Surrogate-model predictions

compound & theory & remark & W_sep [J/m2] \\
\hline
Fe(110) on Ti2N(111) (anti-rutile structure) & estimated r²SCAN+rVV10 & this method has passed no lab check, and failed one on pairs that react & 3.59 \\
Fm-3m ZrC(100) on Fm-3m Co2MnGe(100) & estimated r²SCAN+rVV10 & - & 3.47 \\
Pnma Cr3C2(001) on P4/mmm TaRu(110) & estimated r²SCAN+rVV10 & - & 5.44 \\
F-43m InAs(110) on I-42d CdSnAs2(110) & estimated r²SCAN+rVV10 & - & 1.35 \\
Sr(10-11) [P63/mmc]/NbRu(110) [P4/mmm] & estimated r²SCAN+rVV10 & - & 2.08 \\
Cu(111) [Fm-3m]/Ca3VN3(001) [Cmcm] & estimated r²SCAN+rVV10 & this method failed a lab check: work of separation & 1.89 \\
P63/mcm Ta5N6(0001) on Im-3m K(110) & estimated r²SCAN+rVV10 & - & 1.03 \\
P63/mmc Mg(10-11) on Ibam Ti6Ge5(010) & estimated r²SCAN+rVV10 & - & 1.82 \\
Pb(111) on a TaN-terminated ε-TaN-structured TaN(11−21) substrate & estimated r²SCAN+rVV10 & this method has passed no lab check, and failed one on pairs that react & 1.62 \\
Pd13Te3(100) [Fd-3m]/LaTe(100) [Fm-3m] & estimated r²SCAN+rVV10 & - & 2.32 \\
Zr2Si(211) [I4/mcm]/La2O2S(0001) [P-3m1] & estimated r²SCAN+rVV10 & this method failed a lab check: work of separation & 1.54 \\
Fm-3m LaTe(100) on Pm-3m PdCu3(100) & estimated r²SCAN+rVV10 & - & 2.13 \\